Estimated by a model fitted to DFT

NaCl-type ThP(100) on hexagonal HfB2(10-11) was studied in ML-r²SCAN+rVV10, where its separation work equals 2.15 J/m².

hexagonal Cr2AlC(0001) on orthorhombic Cu2GeTe3(010) was studied in ML-r²SCAN+rVV10, where its separation work equals 2.58 J/m².